Crystal & Space group & Theory & Imaginary dielectric function ε2 (interband only) at 0.5 eV \\
\hline
Al5CrHgRu2 & P4/m & ML-r2SCAN & 24.5 \\